# Predictions of a model fitted to DFT for materials that may not exist

- orthorhombic Gd$_{4}$Ir$_{13}$C$_{4}$ in Cmmm: ML-r2SCAN spin polarization at E$_{F}$ 14 %
- tetragonal Ba$_{2}$Mg$_{2}$SnGe in P4mm: ML-r2SCAN DOS(E$_{F}$) (with SOC) 0.068 per eV per atom
- orthorhombic ThOsB$_{4}$ in Cmmm: ML-r2SCAN maximum Drude plasma frequency 4.20 eV
- monoclinic Pt$_{4}$BiP in C2/m: ML-r2SCAN ε″ (interband, 0.5 eV) 59